These calculated values have been blurred a little, so none is exact

Q: What does approximate HSE06 give for the F_O-Nb_Hf pair in monoclinic HfO2?
A: The stabilization energy of the pair in F_O(+1) + Nb_Hf(+1) → F_O–Nb_Hf(+2) is -0.35 eV.